Rough figures, taken from calculations and perturbed at random

* ZnO, F_{O}-S_{O} complex: approximate DFT-HSE06 binding energy (positive if bound) for neutral pair from neutral constituents 0.11 eV
* 4H-SiC, Ge_{Si}-Mg_{Si} complex: approximate DFT-HSE06 binding energy (positive if bound) for E_F at the VBM -0.21 eV